Rough figures, taken from calculations and perturbed at random

Compound	Space group	Case	Method	Fermi-level-dependent binding energy at mid-gap [eV]
rhombohedral LaAlO3	R-3c	first-neighbour pair formed by an interstitial H atom and F on the O sublattice	approximate HSE06	-0.07